* a-ZrO₂ with a crystalline Ta₃Re overlayer: ML-DFT (r2SCAN) (remark: a learned potential made the glass) work of separation W_sep without relaxation 3.8 J/m²
* a-HfSiO₄ with a Nb₃Ag overlayer: ML-DFT (r2SCAN) (remark: a learned potential made the glass) work of separation W_sep without relaxation 1.0 J/m²
* a-HfSiO₄ with an AlNb overlayer: ML-DFT (r2SCAN) (remark: a learned potential made the glass) work of separation W_sep without relaxation 1.2 J/m²
* a-ZrO₂ with an InZr overlayer: ML-DFT (r2SCAN) (remark: a learned potential made the glass) work of separation W_sep without relaxation 2.1 J/m²
* a-ZrO₂ with a crystalline Ta₃AlN₄ overlayer: ML-DFT (r2SCAN) (remark: a learned potential made the glass) work of separation W_sep without relaxation 2.3 J/m²
* a-SiO₂ with a LaY overlayer: ML-DFT (r2SCAN) (remark: a learned potential made the glass) work of separation W_sep without relaxation 3.2 J/m²
* a-HfO₂ with a Ti₃Ir overlayer: ML-DFT (r2SCAN) (remark: a learned potential made the glass) work of separation W_sep without relaxation 3.8 J/m²
* a-HfO₂ with a Re₃Al overlayer: ML-DFT (r2SCAN) (remark: a learned potential made the glass) work of separation W_sep without relaxation 2.6 J/m²
* largely disordered BaTi on amorphous ZrO2: ML-DFT (r2SCAN) (remark: a learned potential made the glass) work of separation W_sep without relaxation 3.6 J/m²
* a-ZrO₂ with a Ti₃Mo overlayer: ML-DFT (r2SCAN) (remark: a learned potential made the glass) work of separation W_sep without relaxation 4.2 J/m²
* crystalline TaZrC2 on amorphous HfO2: ML-DFT (r2SCAN) (remark: a learned potential made the glass) work of separation W_sep without relaxation 1.9 J/m²
* Al3W on amorphous Al2O3 with 2 O/nm² between them: ML-DFT (r2SCAN) (remark: a learned potential made the glass) work of separation W_sep without relaxation 1.9 J/m²